tetragonal Rh3HfMg2 in P4/mmm; ML-r2SCAN; rms Fermi velocity: 6.56 ×10⁵ m/s
orthorhombic Zn4Au2Y in Cmmm; ML-r2SCAN; interband ε2 (5 eV): 4.81
Ca5AgSn4 in P4/mmm; ML-r2SCAN; least unscreened plasma energy over polarisations: 2.67 eV
trigonal OsScFeO6 in P-31c; ML-r²SCAN+U; Debye temperature of the mean phonon frequency: 702 K
trigonal Pt3Ru2Zn2Tb4Ba5 in P3; ML-r2SCAN; transverse sound speed: 1.40 km/s
Zr10Cd6TeN4 in P4132; ML-r2SCAN; rms Fermi velocity: 2.37 ×10⁵ m/s
monoclinic Ga8Au2Ir in C2/m; ML-r2SCAN; rms Fermi velocity: 8.0 ×10⁵ m/s
Fe2CuAg in F-43m; ML-OFR2; largest atomic moment: 2.82 μB
tetragonal VHfN in P4/nmm; ML-r2SCAN; universal anisotropy index: 0.111
Pb(001) on LaOCl(001) (matlockite structure); ML-r²SCAN+rVV10 (remark: this method failed a lab check); contact angle: 117 degrees
monoclinic Ga8PbO12F4 in C2; ML-r²SCAN shifted to the HSE06 gap; birefringence at 589 nm: 0.052
Ba2PdIn7 in P2/m; ML-r2SCAN; permittivity at 633 nm (ε2): 20.1
film of Nb(110) on cubic perovskite-type KMgF3(110); ML-r²SCAN+rVV10; spacing: 1.98 Å
monoclinic Na4SiTe2S in P2/m; ML-r²SCAN+rVV10; elastic constant (C13): 16 GPa
trigonal caesium hexafluorotitanate (Cs2TiF6) in P-3; ML-r2SCAN; electron Frohlich coupling: 21.0
Y75H25 glass (ρ = 2.380 g/cm³); ML-r²SCAN+rVV10 (remark: a learned potential made the glass; the potential biases the coordination); mean coordination: 8.1
orthorhombic BiSrO2Cl in Cmcm; ML-r2SCAN; electron polaron binding: 134 meV
tetragonal Zn4Ag4Si in I4/mmm; ML-r2SCAN; mean sound speed: 1.87 km/s
orthorhombic Ga5Co6Ge in Cmmm; ML-r2SCAN; largest spin moment within a sphere: 0.78 μB
AgY2Co in P4mm; ML-r2SCAN; transverse sound speed: 2.33 km/s
trigonal FrAs2 in P3, Sn_{As} center; ML-HSE06 (remark: further charges may be stable); transition level below conduction band (0/-1): 0.72 eV
monoclinic InAgKF6 in C2, temperature: 300 K; ML-r2SCAN; frequency below which heat is carried (90%): 135 cm-1
SrZnAlGe2 in I-4m2; ML-r2SCAN; permittivity at 633 nm (ε1): 8.4
MgP in P-62m; ML-r²SCAN+rVV10 and r²SCAN; largest clamped film e31f: 0.096 C/m²